# Values estimated by a neural network for real and hypothetical materials (not simulated directly)

[ML-DFT-r2SCAN] PbGa₂ZnS₅ (I4/mcm): ΔH_f = -0.78 eV atom⁻¹